{"formula": "Ga2InAg4", "sg": "No. 1", "xc": "ML-r²SCAN", "ΔHf [eV/atom]": 0.0}